Predictions of a model fitted to DFT for known or invented materials (not first-principles results)

Y6MoPd in I4/mmm by ML-DFT-r2SCAN → bare intraband plasma frequency ħω_p 2.33 eV
YCu$_{4}$Sn$_{2}$ in Cmmm by ML-DFT-r2SCAN → stiffness coefficient c$_{33}$ 146 GPa